ML-r2SCAN shifted to the HSE06 gap gives CsRb3Hg12F28 (C2/m, monoclinic) a double refraction at long wavelengths of 0.0246.
ML-r2SCAN+rVV10 shifted to the HSE06 gap gives CuNbS3 (P21/m, monoclinic) a double refraction at long wavelengths of 0.99.
ML-r2SCAN+rVV10 shifted to the HSE06 gap gives Mg2SnSe3I2 (Pnma, orthorhombic) a double refraction at long wavelengths of 0.123.
ML-r2SCAN+U shifted to the HSE06 gap predicts that MnMgO3 (Cmcm, orthorhombic) has a double refraction at long wavelengths of 0.207.
ML-r2SCAN shifted to the HSE06 gap gives LaRuO4F (C2/m, monoclinic) a double refraction at long wavelengths of 0.124.
ML-r2SCAN shifted to the HSE06 gap predicts that SrSi(BO3)2 (R-3, rhombohedral) has a double refraction at long wavelengths of 0.056.
ML-r2SCAN shifted to the HSE06 gap gives LiO2 (lithium superoxide) (Pnnm, orthorhombic) a double refraction at long wavelengths of 0.30.
ML-r2SCAN+rVV10 shifted to the HSE06 gap gives PuBr2F2 (Cmmm) a double refraction at long wavelengths of 0.49.